Nb2MoTe4 in P-3
functional: ML-r2SCAN meta-GGA
elastic shear modulus: 43.6 GPa

Ni4Zn3Si in P4/mmm
functional: ML-r2SCAN meta-GGA
elastic shear modulus: 58 GPa